Machine-learning estimates for real and hypothetical materials (not calculations).

We ran ML-hybrid DFT (HSE06) on Rb2La2CeO6 (rubidium lanthanum cerium oxide) (C2/m) and found that its estimated band gap is 4.41 eV.

When As3Lu2SeTmZn (I-43m) is calculated with ML-hybrid DFT (HSE06) (remark: 4f levels left out), the estimated band gap is 0.51 eV.